Estimated by a model fitted to DFT

## m-hafnium(IV) oxide, Na$_\text{Hf}$-Si$_\text{O}$ associate
ML-predicted HSE06 results
remark: shallow levels aren't counted
ε(4-/3-) − E$_v$: 4.36 eV